Estimates for ideal, clean interfaces

Fm-3m CoSi2(110) on I41/amd TiO2(112) was studied in ML-r2SCAN+rVV10 (remark: this method failed a lab check: work of separation), where its work of separation equals 1.11 J/m².
Mo3Ge(100) (Pm-3n)/ZrC(100) (Fm-3m) was studied in ML-r2SCAN+rVV10, where its work of separation equals 3.89 J/m².
Within ML-r2SCAN+rVV10, Pm-3m ZrIr3(111) on Pnma Ni2Si(001) is found to have a work of separation of 4.65 J/m².
Within ML-r2SCAN+rVV10, Nb3B4(001) (Immm)/W5Si3(101) (I4/mcm) is found to have a work of separation of 5.15 J/m².
Ba2CaWO6(110) (I4/m)/AgLaOS(001) (P4/nmm) was studied in ML-r2SCAN+rVV10, where its work of separation equals 1.36 J/m².
Within ML-r2SCAN+rVV10, NiB(010) (Cmcm)/ScGe(001) (Cmcm) is found to have a work of separation of 2.38 J/m².
Within ML-r2SCAN+rVV10, RuAl(111) (Pm-3m)/PaN(100) (Fm-3m) is found to have a work of separation of 4.7 J/m².
the interface between Ir(001) and TaC(001) (rock salt type) was studied in ML-r2SCAN+rVV10 (remark: this method has passed no lab check, and failed one on pairs that react), where its work of separation equals 4.16 J/m².